Estimates from a network trained on simulations for known or invented materials (not first-principles results)

With ML-r2SCAN+rVV10 shifted to the HSE06 gap, we obtain for orthorhombic Ga1 H1 Te1 (space group Imma) a predicted E_onset − Eg of 0.453 eV.
Calculations on CsIn(SO4)2 (space group R-3) with ML-r2SCAN shifted to the HSE06 gap with spin–orbit coupling yield an ideal solar conversion efficiency of a 0.5 micron thick PV cell without phonon-assisted absorption of 0.0 %.
With ML-DFT-r2SCAN, we obtain for monoclinic Co1 Mn1 N2 Sr1 (space group P2/c) a reflectivity at 450 nm of 36.3 %.
With ML-DFT-r2SCAN, we obtain for rhombohedral O12 P3 Rb1 Ti2 (space group R-3c) a ΘD from the first moment of the phonon DOS of 925 K.